{"compound": "Rb2Li14Pb3O14", "space_group": "Immm, No. 71", "system": "point defect Ni_Li", "method": "ML-r²SCAN with HSE06 band edges", "remark": "further charges may be stable", "(0/+1) charge transition level above the VBM [eV]": 2.68}
{"compound": "wüstite (iron monoxide)", "system": "point defect Cl_O", "method": "ML-HSE06", "remark": "further charges may be stable", "(0/+1) charge transition level above the VBM [eV]": 2.16}
{"compound": "tungsten(IV) selenide (WSe2)", "space_group": "P6_3/mmc, No. 194", "system": "point defect In_W", "method": "ML-r²SCAN+rVV10 with HSE06 band edges", "remark": "further charges may be stable", "(0/+1) charge transition level above the VBM [eV]": 0.13}
{"compound": "MgNi3O4", "space_group": "Pmn21", "system": "Fe on Ni's site", "method": "ML-HSE06", "remark": "further charges may be stable", "(0/+1) charge transition level above the VBM [eV]": 2.16}